Q: What does ML-r2SCAN meta-GGA give for MgHf2P (R-3, #148)?
A: The imaginary dielectric function ε_2 (interband only) at 1 eV is 29.3.

Q: What does ML-r2SCAN meta-GGA give for Ca3Pt2As4 (C2/m, #12)?
A: The imaginary dielectric function ε_2 (interband only) at 1 eV is 10.1.

Task: estimate the ML-r2SCAN meta-GGA result for Sr2Ge3CdSn4 (P-4m2).
Answer: imaginary dielectric function ε_2 (interband only) at 1 eV 20.5

Q: What does ML-r2SCAN meta-GGA give for Hf2ZrNb24Si6 (P-1, #2)?
A: The imaginary dielectric function ε_2 (interband only) at 1 eV is 54.2.

Task: estimate the ML-r2SCAN meta-GGA result for SrPt2GeSb (P21/m, #11).
Answer: imaginary dielectric function ε_2 (interband only) at 1 eV 28.8

Q: What does ML-r2SCAN meta-GGA give for Hf2TiNb9Co6 (Fm-3m, #225)?
A: The imaginary dielectric function ε_2 (interband only) at 1 eV is 52.1.

Q: What does ML-r2SCAN meta-GGA give for GdPt4In4 (P63/mmc)?
A: The imaginary dielectric function ε_2 (interband only) at 1 eV is 26.7.

Task: estimate the ML-r2SCAN meta-GGA result for Y4InP2S (P-6m2).
Answer: imaginary dielectric function ε_2 (interband only) at 1 eV 15.3

Q: What does ML-r2SCAN meta-GGA give for NiV2Rh (Ama2, #40)?
A: The imaginary dielectric function ε_2 (interband only) at 1 eV is 62.

Q: What does ML-r2SCAN meta-GGA give for Y5Mn5ZnFe2 (P4/m, #83)?
A: The imaginary dielectric function ε_2 (interband only) at 1 eV is 36.3.

Task: estimate the ML-r2SCAN meta-GGA result for Al7Pd2AsSe (Imm2, #44).
Answer: imaginary dielectric function ε_2 (interband only) at 1 eV 22.4

Q: What does ML-r2SCAN meta-GGA give for Rh6In5Ga (Cmmm, #65)?
A: The imaginary dielectric function ε_2 (interband only) at 1 eV is 17.5.

Task: estimate the ML-r2SCAN meta-GGA result for Mg2Au8Cr (Immm, #71).
Answer: imaginary dielectric function ε_2 (interband only) at 1 eV 48.4

Q: What does ML-r2SCAN meta-GGA give for Zr6Sc19SiS2N28 (P31m)?
A: The imaginary dielectric function ε_2 (interband only) at 1 eV is 2.08.

Q: What does ML-r2SCAN meta-GGA give for CaAg5Ga2 (Immm, #71)?
A: The imaginary dielectric function ε_2 (interband only) at 1 eV is 37.0.

Task: estimate the ML-r2SCAN+rVV10 result for Y18Co3Se11S3 (I4/mmm, #139).
Answer: imaginary dielectric function ε_2 (interband only) at 1 eV 19.9